Estimated by a model fitted to DFT

- bixbyite In2O3 (Ia-3), Ti on In's site next to interstitial Be: ML-estimated DFT-HSE06 binding energy (positive = bound) for Ti(In) (q = +1) + Be(i) (q = +2) ⇌ (Ti(In)–Be(i)) (q = +3) -0.51 eV
- θ-alumina (C2/m), Ca–Cl complex (Ca(Al)–Cl(O)): estimated DFT-HSE06 binding energy (positive = bound) for neutral defects 6.6 eV
- rutile tin dioxide (P42/mnm), Ge–N complex (Ge(Sn)–N(O)): ML-estimated DFT-HSE06 binding energy (positive = bound) for Ge(Sn) (q = 0) + N(O) (q = +4) ⇌ (Ge(Sn)–N(O)) (q = +4) 0.82 eV
- wurtzite gallium nitride (P63mc), V(Ga)-mediated Li(Ga) diffusion, 5- charge state: ML-DFT-HSE06 migration barrier 1.97 eV
- diamond-cubic germanium, Sb–C complex (Sb(Ge)–C(i)): surrogate DFT-HSE06 binding energy (positive = bound) for neutral defects 0.56 eV
- w-aluminum nitride, Sn–vacancy complex (Sn(Al)–V(N)): ML-predicted DFT-HSE06 binding energy (positive = bound) for neutral defects 3.15 eV
- 3C-silicon carbide (F-43m), Bi–vacancy complex (Bi(C)–V(Si)): surrogate DFT-HSE06 (remark: shallow levels aren't counted) transition level ε(0/−) measured from the VBM 1.71 eV
- rutile GeO2 (P42/mnm), Ni on Ge's site next to S on O's site: ML-predicted DFT-HSE06 (remark: shallow levels aren't counted) transition level ε(4+/2+) measured from the VBM 0.63 eV